Estimates, from a fitted model

For each compound: ML-estimated point of fusion [kelvins]; ML-estimated modulus of compression [gigapascals]
SSb is 870 26.8
TaC₀.₈₈₃₆Ge₀.₀₅₆₄ is 3400 315
Ho₂Se₃ is 1900 60
Mg₁₇Pr₂ is 1000 38.7
LiCr(AsS3)2 is 880 27.4
YLi₃ is 580 18.6
Pr₂K₆SbSBr₁₃ is 830 15.3
Hg₂SrBr₆ is 690 20.0